## (0 0 1) Co₂MnRe surface in #63
ML-RPBE results
N adsorption energy (RPBE): -0.98 eV

## (3 1 2) BiIr₂Ca₅ surface in #140
ML-RPBE results
O adsorption energy (RPBE): -1.75 eV